Surrogate-model predictions

{"compound": "cubic BN", "system": "complex of a Hf atom occupying a B site and a Sb_B substitution", "method": "ML-HSE06", "charge-neutral pair binding energy [eV]": 1.27}
{"compound": "zinc-blende GaSb", "system": "substitutional F on the Sb sublattice next to a Sn_Ga substitution", "method": "estimated HSE06", "binding energy of the pair in charge state +1 [eV]": 0.67}